Surrogate-model predictions

Crystal, Theory, Remark, Work of separation [J/m²]
pyrite-type ruthenium diselenide (100) grown on cubic lithium iodide (100), surrogate r2SCAN+rVV10, -, 0.75
orthorhombic perovskite SRO(010) grown on CsCl-type NdCd(110), surrogate r2SCAN+rVV10, -, 3.95
chromium(110)/germanium dioxide (101) (rutile structure) stack, surrogate r2SCAN+rVV10, this method failed a lab check: a work of adhesion's change between two substrates, 3.53
Cmcm ScGe2(010) on P213 FeSi(100), surrogate r2SCAN+rVV10, this method failed a lab check: work of separation, 3.11
fcc gold(100) grown on hexagonal NdGa₂(101̄2), surrogate r2SCAN+rVV10, -, 2.76
hexagonal NbAu₂(101̄0) grown on cubic gallium nitride (111)B, surrogate r2SCAN+rVV10, this method failed a lab check: work of separation, 4.07
cubic cadmium selenide (111)A grown on trigonal Ge₂As₂Te₅(0001), surrogate r2SCAN+rVV10, -, 0.29
orthorhombic titanium digermanide (111) grown on orthorhombic YGe₃(010), surrogate r2SCAN+rVV10, -, 2.3
fcc palladium(111) grown on antiperovskite Ti₃AlC(100), surrogate r2SCAN+rVV10, -, 4.66
iridium(001)/potassium tantalate (110) (cubic perovskite type) stack, surrogate r2SCAN+rVV10, this method failed a lab check: a work of adhesion's change between two substrates, 1.35
Cmcm HfGe2(021) on I4/mcm CuAl2(110), surrogate r2SCAN+rVV10, -, 1.87
orthorhombic Cu₂SnTe₃(101) grown on anti-ThCr2Si2-type Gd₂BiO₂(001), surrogate r2SCAN+rVV10, -, 1.6
iridium(111)/SnO2-ended barium stannate (001) (cubic perovskite type) stack, surrogate r2SCAN+rVV10, this method failed a lab check: a work of adhesion's change between two substrates, 2.11
orthorhombic nickel germanide (001) grown on tetragonal strontium tungstate (112), surrogate r2SCAN+rVV10, this method failed a lab check: work of separation, 0.58
nickel(111)/potassium bromide (001) (rock salt type) stack, surrogate r2SCAN+rVV10, this method failed a lab check: a work of adhesion's change between two substrates, 0.47
P21/m TaSe3(10-1) on P-3m1 Ni2In3(01-11), surrogate r2SCAN+rVV10, -, 0.62
orthorhombic ruthenium diarsenide (010) grown on rhombohedral LiRhO₂(0001), surrogate r2SCAN+rVV10, -, 0.6
sulvanite-type copper vanadium selenide (100) grown on cubic magnesium selenide (100), surrogate r2SCAN+rVV10, -, 0.83
R3m GeTe(11-20) on Pca21 ZrO2(110), surrogate r2SCAN+rVV10, -, 0.79
tetragonal molybdenum dioxide (100) grown on λ-NdBO₃(100), surrogate r2SCAN+rVV10, this method failed a lab check: work of separation, 1.47
Pna21 MgGeN2(100) on Fd-3m Si(111), surrogate r2SCAN+rVV10, -, 2.67
trigonal titanium diselenide (0001) grown on antiperovskite Ti₃AlC(111), surrogate r2SCAN+rVV10, -, 2.18
orthorhombic lead(II) oxide (100) grown on β-K₂SO₄(001), surrogate r2SCAN+rVV10, -, 0.26
tetragonal Pd₄Se(110) grown on hexagonal hafnium(0001), surrogate r2SCAN+rVV10, -, 5.19